{"formula": "AgS2Sc", "sg": "I4/m", "case": "N_S", "xc": "ML-HSE", "remark": "further charges may be stable", "transition level above valence band (0/-1) [eV]": 0.05}
{"formula": "LaGa7N8", "sg": "Cm", "case": "La vacancy", "xc": "ML-r2SCAN with HSE06 band edges", "remark": "further charges may be stable", "transition level above valence band (0/-1) [eV]": 1.45}